Neural-network predictions for real and hypothetical materials.

Zr3Ta2FeSiNi5B2 (space group C2/m)
functional: ML-DFT-r2SCAN
shear modulus G: 104 GPa

Lu3Sc2Ga3O12 garnet
functional: ML-DFT-r2SCAN
static ε_r: 16

IrPt2Al2 (space group Cmmm)
functional: ML-DFT-r2SCAN
ω_p: 5.8 eV

P4/mmm TiAl(101) on Pm-3m Na3OCl(100)
functional: ML-r2SCAN+rVV10 with HSE06 band edges
remark: this method failed a lab check
Φ_Bn: 0.1 eV

K2Cd3Si6Hg3P18 (301) surface (space group #82)
functional: ML-DFT-r2SCAN
E_surf: 0.7 J/m2

InAs/AlP, (001) orientation, at the in-plane lattice constant of InP
functional: ML-HSE06 with spin–orbit coupling
remark: this method failed a lab check
conduction band offset (second layer relative to the first layer): 0.4 eV

Cs3BaTc2O8 (space group #12)
functional: ML-DFT-r2SCAN
remark: without LO-TO splitting
top zone-centre optical mode: 860 cm-1

Y2ZrN3 (space group #71), neutral N-site vacancy (V_N), N-rich
functional: ML-DFT-r2SCAN
defect formation energy: 4.2 eV

In2O3 (01−12) (corundum type) with a CuPd (110) overlayer
functional: ML-r2SCAN+rVV10 with HSE06 band edges
Φ_Bn: 0.2 eV

Mn (space group #194), aluminum dissolved at low concentration
functional: ML-DFT-r2SCAN
ΔH_sol (elemental solute reference): -0.7 eV

Al2Ge (110) surface (space group #63)
functional: an ML model of the study of adsorption in HSE06+D4 (starting from r2SCAN's structures)
HSE06-D4 adsorption energy of OH: -1.1 eV

Bi3PSe3 (10-1) surface (space group #11)
functional: ML-r2SCAN+rVV10
E_surf: 0.3 J/m2

IrGa/β-Ga2O3 (001)
functional: ML-DFT-r2SCAN
areal energy density of the interface: 1.0 J/m2

glassy AlTeTiON (18.6 at.% Al, 11.7 at.% Te, 10.1 at.% Ti, 35.8 at.% O and 23.8 at.% N)
functional: ML-r2SCAN with HSE06's shift
remark: a learned potential made the glass; this method failed a lab check
estimated Tauc-plot optical bandgap: 3.0 eV

In2CoAl (space group Cmcm)
functional: ML-r2SCAN, quasi-harmonic to first order
r²SCAN orientation-averaged coefficient of linear thermal expansion at 300 K: 15 10⁻⁶/K

Fe4Rh2AlGe (001) surface (space group #107)
functional: ML-DFT-r2SCAN
E_surf: 1.9 J/m2